{"compound": "PtRhSe4", "space_group": "C2/m", "method": "ML-r2SCAN+rVV10", "estimated electronic band gap [eV]": 0.00}
{"compound": "HfSiS/PbI2 monolayer contact", "method": "ML-r2SCAN+rVV10", "unrelaxed W_sep [J/m^2]": 0.23}
{"compound": "pucherite (bismuth vanadate)", "system": "(110) slab, from the bulk band edges", "method": "ML-DFT-r2SCAN", "ionization energy [eV]": 7.14}
{"compound": "YMn6Sn4Ge2", "space_group": "P6/mmm, No. 191", "method": "ML-DFT-r2SCAN", "estimated electronic band gap [eV]": 0.00}
{"compound": "AlAs0.4375P0.5625/In0.9375Ga0.0625P heterojunction grown on GaAs(110)", "method": "ML-HSE06 with spin–orbit coupling", "remark": "this method failed a lab check", "E_v(AlAs0.4375P0.5625) - E_v(In0.9375Ga0.0625P) [eV]": -0.48}
{"compound": "Cd(0001)/rhombohedral perovskite-structured LaAlO3(10−14) stack", "method": "ML-r2SCAN+rVV10 with HSE06 band edges", "Schottky barrier to the conduction band [eV]": 1.25}
{"compound": "Zn15BO16", "space_group": "C2/m, No. 12", "method": "ML-DFT-PBEsol", "G [GPa]": 49}
{"compound": "Li impurity in Ir at T = 800 K", "method": "ML-DFT-r2SCAN", "free energy of grain boundary segregation [eV]": -0.35}
{"compound": "Mn2Cu5Ag3As5S15", "space_group": "P-3m1, No. 164", "system": "at a temperature of 300 K", "method": "ML-DFT-r2SCAN", "phonon thermal conductivity of the isotopically pure crystal [W/(m·K)]": 0.90}
{"compound": "silver (Ag)", "space_group": "P6_3/mmc, No. 194", "system": "Bi in dilute solid solution", "method": "ML-r2SCAN+rVV10", "solution energy relative to the elemental solute [eV]": 0.53}
{"compound": "hexagonal AuSn(10-11) on tetragonal ZrAl3(001)", "method": "ML-r2SCAN+rVV10", "remark": "this method failed a lab check", "W_sep [J/m^2]": 2.57}
{"compound": "monolayer ZrSe2 on Ti(0001)", "method": "ML-r2SCAN+rVV10", "unrelaxed W_sep [J/m^2]": 2.65}